Predictions of a model fitted to DFT for possibly hypothetical materials

Calculations on the (100) surface of ZnCN2 in I-4m2 with ML-r2SCAN yield an ionization potential of 5.85 eV.
Calculations on the (101) surface of Nb2W2O11 in P-1 with ML-r²SCAN+U yield an ionization potential of 8.23 eV.
Calculations on the (10-1) surface of LaMnIr2O6 in P-1 with ML-r2SCAN yield an ionization potential of 3.83 eV.
With ML-r2SCAN, we obtain for Zn₂MgCs₂Ge₂H₁₀ (110) in C2/m, no. 12 an ionization potential of 4.36 eV.
Calculations on Sn₂SeS (111̄) in P2₁/c, no. 14 with ML-r²SCAN+rVV10 yield an ionization potential of 4.85 eV.
Calculations on Ge₄S₅ (101) in Cmcm, no. 63 with ML-r²SCAN+rVV10 yield an ionization potential of 5.46 eV.
Calculations on AuLaRaS₃ (130) in Cmcm, no. 63 with ML-r²SCAN+rVV10 yield an ionization potential of 4.24 eV.
Calculations on GeSiO₄ (011̄2) in P3₁21, no. 152 with ML-r²SCAN+rVV10 yield an ionization potential of 8.10 eV.
Calculations on V₂TiON₄ (001) in Pmma, no. 51 with ML-r2SCAN yield an ionization potential of 6.19 eV.
With ML-r2SCAN, we obtain for CdAg₂SiTe₄ (001) in I4̄2m, no. 121 an ionization potential of 4.98 eV.
With ML-r2SCAN, we obtain for SnSr₆N₂Se (010) in Pmn2₁, no. 31 an ionization potential of 2.06 eV.
With ML-r2SCAN, we obtain for SrBa₂Te₃ (107) in Immm, no. 71 an ionization potential of 4.54 eV.
Calculations on the (110) surface of NaVO3 in Ccce with ML-r2SCAN yield an ionization potential of 7.28 eV.
Calculations on the (0001) face of zirconium dioxide (ZrO₂) in P3₂21, no. 154 with ML-r2SCAN yield an ionization potential of 7.84 eV.
Calculations on K₃TeF (110) in Pm3̄m, no. 221 with ML-r²SCAN+rVV10 yield an ionization potential of 2.54 eV.
Calculations on WLu₂O₆ (421̄) in C2/c, no. 15 with ML-r2SCAN yield an ionization potential of 6.77 eV.
Calculations on DyRbSe₂ (101̄1) in R3̄m, no. 166 with ML-r²SCAN+rVV10 (remark: 4f levels left out) yield an ionization potential of 4.40 eV.
With ML-r2SCAN, we obtain for Zn₂CdHgS₄ (001) in I4̄2m, no. 121 an ionization potential of 5.99 eV.
Calculations on InPrRb₂Cl₆ (101̄) in P2₁/c, no. 14 with ML-r2SCAN (remark: 4f levels left out) yield an ionization potential of 5.84 eV.
Calculations on Ag₄K₂S₃ (201̄) in C2/m, no. 12 with ML-r²SCAN+rVV10 yield an ionization potential of 3.89 eV.
With ML-r²SCAN+U, we obtain for BiSbO₃ (001) in Pnma, no. 62 an ionization potential of 5.45 eV.
With ML-r²SCAN+rVV10, we obtain for the (01-12) surface of Mg4ZnO5 in R3m an ionization potential of 5.37 eV.
Calculations on HgK₂SiSe₄ (001) in I4̄2m, no. 121 with ML-r²SCAN+rVV10 yield an ionization potential of 4.69 eV.
With ML-r²SCAN+rVV10, we obtain for MgAg₄H₄Te (310) in I4/m, no. 87 an ionization potential of 5.18 eV.
Calculations on the (001) face of lanthanum orthoantimonate (LaSbO₄) in I4₁/amd, no. 141 with ML-r²SCAN+rVV10 yield an ionization potential of 6.96 eV.
Calculations on Hf₂CoO₅ (001) in Cmcm, no. 63 with ML-r²SCAN+U+rVV10 yield an ionization potential of 5.62 eV.
Calculations on NpIn₂TlBr₆ (112̄3) in R3, no. 146 with ML-r²SCAN+rVV10 yield an ionization potential of 5.14 eV.
With ML-r2SCAN, we obtain for the (101) surface of ZrS4 in P4/ncc an ionization potential of 5.62 eV.
With ML-r2SCAN, we obtain for the (041) face of barium orthostannate (Ba₂SnO₄) in Cmce, no. 64 an ionization potential of 4.00 eV.
Calculations on AlB₃C₃ (101) in P1, no. 1 with ML-r2SCAN yield an ionization potential of 4.92 eV.
With ML-r2SCAN, we obtain for the (101) face of vanadyl phosphate (VO(PO₄)) in C2, no. 5 an ionization potential of 8.32 eV.
Calculations on PbBAsO₅ (203̄) in P1̄, no. 2 with ML-r2SCAN yield an ionization potential of 7.10 eV.